melt-quenched amorphous (Nb2O5)0.523(La2O3)0.279(GeO2)0.198 by ML-r²SCAN+rVV10 (remark: a learned potential made the glass) -> mass density 5.12 g/cm3
melt-quenched amorphous (ZrO2)0.75(La2O3)0.25 by ML-r²SCAN+rVV10 (remark: a learned potential made the glass) -> mass density 5.80 g/cm3
amorphous Zr35W31Si21Mo13 oxide by ML-r²SCAN+rVV10 (remark: a learned potential made the glass) -> mass density 4.71 g/cm3
a-Sn54Bi28Sb8P10 (at.%) by ML-r²SCAN+rVV10 (remark: a learned potential made the glass) -> mass density 6.66 g/cm3
melt-quenched amorphous Si0.92B0.04Zr0.04O0.376N1.069 by ML-r²SCAN+rVV10 (remark: a learned potential made the glass) -> mass density 3.02 g/cm3
amorphous Ba33Al27Si22B18 oxide by ML-r²SCAN+rVV10 (remark: a learned potential made the glass) -> mass density 3.72 g/cm3
melt-quenched amorphous (Al2O3)0.587(BaO)0.413 by ML-r²SCAN+rVV10 (remark: a learned potential made the glass) -> mass density 3.77 g/cm3
melt-quenched amorphous Ga5Ge37Se58 (at.%) by ML-r²SCAN+rVV10 (remark: a learned potential made the glass) -> mass density 4.57 g/cm3
a-Co39Fe30P31 (at.%) by ML-DFT-r2SCAN (remark: a learned potential made the glass) -> mass density 7.28 g/cm3
melt-quenched amorphous Ge30Se11S59 (at.%) by ML-r²SCAN+rVV10 (remark: a learned potential made the glass) -> mass density 2.83 g/cm3
amorphous P47Ni28B25 oxide by ML-r²SCAN+rVV10 (remark: a learned potential made the glass) -> mass density 2.85 g/cm3
amorphous Si51Zr49 oxide by ML-r²SCAN+rVV10 (remark: a learned potential made the glass) -> mass density 3.73 g/cm3
melt-quenched amorphous (ZrO2)0.516(SiO2)0.204(HfO2)0.204(Al2O3)0.075 by ML-r²SCAN+rVV10 (remark: a learned potential made the glass) -> mass density 5.39 g/cm3
melt-quenched amorphous (Al2O3)0.235(HfO2)0.432(TiO2)0.333 by ML-r²SCAN+rVV10 (remark: a learned potential made the glass) -> mass density 5.95 g/cm3
melt-quenched amorphous (TeO2)0.77(SiO2)0.23 by ML-r²SCAN+rVV10 (remark: a learned potential made the glass) -> mass density 4.97 g/cm3
a-Fe46Co29B11P14 (at.%) by ML-DFT-r2SCAN (remark: a learned potential made the glass) -> mass density 7.42 g/cm3
melt-quenched amorphous (Al2O3)0.379(MgO)0.4(HfO2)0.221 by ML-r²SCAN+rVV10 (remark: a learned potential made the glass) -> mass density 4.46 g/cm3
melt-quenched amorphous (GeO2)0.773(Al2O3)0.227 by ML-r²SCAN+rVV10 (remark: a learned potential made the glass) -> mass density 3.73 g/cm3
melt-quenched amorphous Ge57Sb26Te17 (at.%) by ML-r²SCAN+rVV10 (remark: a learned potential made the glass) -> mass density 5.62 g/cm3
melt-quenched amorphous (HfO2)0.86(SiO2)0.08(TeO2)0.06 by ML-r²SCAN+rVV10 (remark: a learned potential made the glass) -> mass density 8.63 g/cm3
melt-quenched amorphous Al0.64Si0.36O1.328N0.234 by ML-r²SCAN+rVV10 (remark: a learned potential made the glass) -> mass density 2.91 g/cm3
amorphous Sn54Sb30In16 oxide by ML-r²SCAN+rVV10 (remark: a learned potential made the glass) -> mass density 6.42 g/cm3
melt-quenched amorphous Si0.85La0.1B0.05O1.448N0.318 by ML-r²SCAN+rVV10 (remark: a learned potential made the glass) -> mass density 2.86 g/cm3
melt-quenched amorphous Si0.83B0.17O0.86N0.703 by ML-r²SCAN+rVV10 (remark: a learned potential made the glass) -> mass density 2.53 g/cm3
amorphous Fe71Al29 oxide by ML-r²SCAN+rVV10 (remark: a learned potential made the glass) -> mass density 4.57 g/cm3
melt-quenched amorphous (HfO2)0.61(P2O5)0.22(CaO)0.171 by ML-r²SCAN+rVV10 (remark: a learned potential made the glass) -> mass density 5.74 g/cm3
melt-quenched amorphous (In2O3)0.331(SnO2)0.561(Al2O3)0.108 by ML-r²SCAN+rVV10 (remark: a learned potential made the glass) -> mass density 6.34 g/cm3
melt-quenched amorphous Ag38As23Se39 (at.%) by ML-r²SCAN+rVV10 (remark: a learned potential made the glass) -> mass density 6.47 g/cm3
melt-quenched amorphous (B2O3)0.287(Al2O3)0.264(SiO2)0.45 by ML-r²SCAN+rVV10 (remark: a learned potential made the glass) -> mass density 2.28 g/cm3
melt-quenched amorphous Mg0.57Sc0.43O0.608N0.405 by ML-r²SCAN+rVV10 (remark: a learned potential made the glass) -> mass density 3.29 g/cm3
melt-quenched amorphous Si0.83Hf0.17O1.825N0.117 by ML-r²SCAN+rVV10 (remark: a learned potential made the glass) -> mass density 3.31 g/cm3
melt-quenched amorphous Te49S51 (at.%) by ML-r²SCAN+rVV10 (remark: a learned potential made the glass) -> mass density 4.30 g/cm3